At the ML-r2SCAN+rVV10 level, C-terminated ditungsten carbide (110) (ζ-Fe2N type) covered by rhodium (111) (remark: this method failed a lab check) shows a W_sep of 4.05 J/m².

At the ML-r2SCAN+rVV10 level, nickel monosilicide (111) (MnP type) covered by potassium (110) (remark: this method failed a lab check) shows a W_sep of 1.31 J/m².

According to ML-r2SCAN+rVV10, TiN(001) on Ti-ended Ti3AlC2(0001) (312 MAX structure) (remark: this method failed a lab check) has a W_sep of 2.85 J/m².

According to ML-r2SCAN+rVV10, TiN(001) on BaSO4(100) (baryte structure) (remark: this method failed a lab check) has a W_sep of 0.57 J/m².

According to ML-r2SCAN+rVV10, W(110) on W2C(111) (ζ-Fe2N structure) (remark: this method failed a lab check) has a W_sep of 4.64 J/m².

At the ML-r2SCAN+rVV10 level, Fe(110) on LiF(001) (rock salt structure) (remark: this method failed a lab check) shows a W_sep of 0.40 J/m².

According to ML-r2SCAN+rVV10, diniobium carbide (01−12) (anti-CdI2 type) covered by indium (101) (remark: this method failed a lab check) has a W_sep of 2.72 J/m².

According to ML-r2SCAN+rVV10, K-terminated potassium magnesium fluoride (001) (cubic perovskite type) covered by antimony (0001) (remark: this method failed a lab check) has a W_sep of 0.19 J/m².

At the ML-r2SCAN+rVV10 level, strontium oxide (110) (rock salt type) covered by copper (001) (remark: this method failed a lab check) shows a W_sep of 1.37 J/m².

At the ML-r2SCAN+rVV10 level, V-terminated vanadium aluminum carbide (0001) (211 MAX type) covered by platinum (111) (remark: this method failed a lab check) shows a W_sep of 6.10 J/m².

According to ML-r2SCAN+rVV10, Pt(111) on CuAlO2(01−12) (delafossite structure) (remark: this method failed a lab check) has a W_sep of 1.36 J/m².

At the ML-r2SCAN+rVV10 level, strontium fluoride (110) (fluorite type) covered by tin (100) (remark: this method failed a lab check) shows a W_sep of 0.33 J/m².

At the ML-r2SCAN+rVV10 level, vanadium carbide (001) (rock salt type) covered by platinum (001) (remark: this method failed a lab check) shows a W_sep of 3.25 J/m².

At the ML-r2SCAN+rVV10 level, hafnium germanate (001) (scheelite type) covered by strontium (001) (remark: this method failed a lab check) shows a W_sep of 1.57 J/m².

According to ML-r2SCAN+rVV10, Rh(111) on NbN(001) (rock salt structure) (remark: this method failed a lab check) has a W_sep of 3.51 J/m².

At the ML-r2SCAN+rVV10 level, Nb-terminated Nb2AlC (0001) (211 MAX type) covered by antimony (0001) (remark: this method failed a lab check) shows a W_sep of 2.14 J/m².